Machine-learning estimates, not calculations

Calculations on the As_O-F_O associate in sinoite (Si2N2O) with ML-estimated DFT-HSE06 (remark: shallow levels aren't counted) yield a charge-state transition level (0/2-) referenced to the VBM of 4.39 eV. With estimated DFT-HSE06, we obtain for the Ge_Si-Be_i associate in low quartz (SiO2) an E_bind (positive if bound) for Ge_Si⁰ + Be_i²⁺ → (Ge_Si–Be_i)²⁺ of 0.1 eV.